Please note that all values here are machine-learned estimates of the indicated method's results, not actual calculations or measurements. Some random noise has been added.

ML-HSE06 hybrid DFT puts the E_bind for neutral pair from neutral constituents (positive if bound) for Bi on Hf's site next to Na on Hf's site in monoclinic HfO2 (P21/c) at 3.6 eV.
The ML-HSE06 hybrid DFT value of the pair binding energy (neutral pair from neutral constituents, positive if bound) for a Sr–Ti defect pair (Sr_Ca–Ti_Ca) in fluorite CaF₂ is 1.04 eV.
For the pair binding energy (positive = bound) for neutral defects for a Ga–Co defect pair (Ga_{Ti}–Co_{i}) in antiferrodistortive SrTiO3, the ML-HSE06 hybrid DFT value is about 3.0 eV.
The value we adopt for the ML-HSE06 hybrid DFT pair binding energy (neutral defects, energy released on pairing) of Ca on Zr's site next to interstitial Na in monoclinic ZrO2 (P21/c) is 5.01 eV.
Q: What is the ML-HSE06 hybrid DFT binding energy for neutral pair from neutral constituents (positive if bound) for Ti on Zn's site next to interstitial Pd in wurtzite ZnO (P63mc)? A: 1.2 eV.
The ML-HSE06 hybrid DFT data give the E_bind for neutral defects (positive if bound) for Bi on P's site next to interstitial F in zinc-blende InP (F-43m) as 0.2 eV.
For a nearest-neighbor V_O–Ba_La pair in hexagonal lanthanum oxide, ML-HSE06 hybrid DFT gives the binding energy of the complex for neutral pair from neutral constituents (positive if bound) as 4.0 eV.
The entry for Si-site In neighboring a N interstitial in β-silicon nitride (P6_3/m) records the ML-HSE06 hybrid DFT pairing energy (positive = bound) for neutral pair from neutral constituents as 1.7 eV.
Within the ML-HSE06 hybrid DFT approximation, the pair binding energy for neutral pair from neutral constituents (> 0 is attractive) for the complex formed by interstitial platinum and interstitial tantalum (Pt_i–Ta_i) in ordered Hf0.5Zr0.5O2 (Pc, compositionally ordered alloy) takes the value 0.9 eV.
The value we adopt for the ML-HSE06 hybrid DFT Eb (neutral pair from neutral constituents, energy cost of separating the pair) of a Ta–Zn defect pair (Ta_Zr–Zn_i) in zircon-type ZrSiO4 is 0.0 eV.
For Bi on Al's site next to N on O's site in theta-Al2O3 (C2/m), the ML-HSE06 hybrid DFT binding energy (positive if they attract) (between neutral defects) is about 4.58 eV.
This section concerns an adsorbed Na atom and the Te_Se substitutional defect on neighbouring sites in 1L WSe2, whose neutral complex binding energy in ML-HSE06 hybrid DFT is about 0.5 eV.
In the ML-HSE06 hybrid DFT description of the V_O–Si_Al complex in rhombohedral perovskite LaAlO₃, the binding energy Eb (> 0 is attractive) for neutral pair from neutral constituents is 0.0 eV.
For a silicon vacancy next to cobalt replacing silicon in 3C-silicon carbide, the ML-HSE06 hybrid DFT binding energy (positive if they attract) (between neutral defects) is 1.5 eV.
The association energy for neutral defects (positive = bound) that ML-HSE06 hybrid DFT assigns to the Mg_{Hf}–F_{O} pair in zircon-type HfSiO4 is 6.5 eV.
With the ML-HSE06 hybrid DFT functional, the neutral-state binding energy for the N-on-Mo substitution with a vacant Te site as its nearest neighbour in 1L MoTe2 works out to about 2.5 eV.
Result for a defect pair of Mn at an interstitial site and N at an interstitial site in 2H-MoS₂, ML-HSE06 hybrid DFT level, binding energy Eb (energy released on pairing) for neutral defects: 3.0 eV.
